Surrogate-model predictions

wurtzite ZnO, Sc incorporated on the Zn sublattice adjacent to C incorporated on the O sublattice (Sc(Zn)–C(O))
functional: ML-hybrid DFT (HSE06)
binding energy (positive if bound) for C(O)[-] + Sc(Zn)[+] ⇌ (C(O)-Sc(Zn))[0]: 0.71 eV

InGaZnO4 (P2/m), Si on Zn's site next to Te on O's site, an ordered alloy
functional: estimated hybrid DFT (HSE06)
remark: shallow levels aren't counted
transition level (6+/4+) below Ec: 2.97 eV

monoclinic HfO2 (P21/c), Be on Hf's site next to interstitial Be
functional: estimated hybrid DFT (HSE06)
remark: shallow levels aren't counted
transition level (0/2-) above Ev: 5.05 eV

cubic Y2O3 (Ia-3), Na on Y's site next to a vacancy of Y
functional: ML-estimated hybrid DFT (HSE06)
remark: shallow levels aren't counted
double acceptor level (-/2-) above Ev: 1.74 eV

zinc-blende GaP (F-43m), Sc on Ga's site next to interstitial Cl
functional: surrogate hybrid DFT (HSE06)
binding energy (positive if bound) for Sc(Ga)[0] + Cl(i)[-] ⇌ (Sc(Ga)-Cl(i))[-]: 0.45 eV

CuAu-I ordered InGaAs2, Si incorporated on the In sublattice adjacent to Sc incorporated on the Ga sublattice (Si(In)–Sc(Ga)), ordered mixed crystal
functional: ML-predicted hybrid DFT (HSE06)
binding energy (positive if bound) for Fermi energy at the conduction band edge: 0.08 eV

α-quartz SiO2, Li interstitial adjacent to C incorporated on the O sublattice (Li(i)–C(O))
functional: ML-predicted hybrid DFT (HSE06)
binding energy (positive if bound) for C(O)[2-] + Li(i)[+] ⇌ (C(O)-Li(i))[-]: 3.11 eV

beta-Ga2O3 (C2/m), vacancy on the Ga sublattice adjacent to As incorporated on the O sublattice (V(Ga)–As(O))
functional: ML-predicted hybrid DFT (HSE06)
binding energy (positive if bound) for As(O)[+] + V(Ga)[3-] ⇌ (As(O)-V(Ga))[2-]: 2.81 eV